# Predictions of a model fitted to DFT for known or invented materials

hexagonal Pd₃Ba₂ (P6₃mc) by ML-r²SCAN => plasma energy 1.66 eV